Crystal  Symmetry  Theory  Maximum longitudinal phonon frequency at the Gamma point [cm-1]
Ag2HgSnTe3S  Cm  ML-r2SCAN+rVV10  319
Na2ZrO3  P21/c  ML-r²SCAN  685
Sr8Ge6Sb8As3P  Amm2  ML-r²SCAN  321
GeC2O6  C2/c  ML-r²SCAN  1688